Estimates for ideal, clean interfaces

ML-predicted r2SCAN+rVV10 predicts that Nb5Se4 (110) covered by Ru (0001) has an ideal work of separation of 2.6 J m⁻².

ML-predicted r2SCAN+rVV10 predicts that CaGeN2 (110) covered by GdNbO4 (010) has an ideal work of separation of 1.3 J m⁻².

ML-predicted r2SCAN+rVV10 gives In (101) covered by Os (0001) an ideal work of separation of 3.1 J m⁻².

ML-predicted r2SCAN+rVV10 gives BiInO3 (010) covered by PtGe2 (110) (remark: this method failed a lab check: work of separation) an ideal work of separation of 1.3 J m⁻².